Properties predicted by machine learning for materials that may not exist.

Ta3Ni2Si in Fd-3m / ML-r2SCAN / ρ_0 × λ 29.4 ×10⁻¹⁶ Ω m²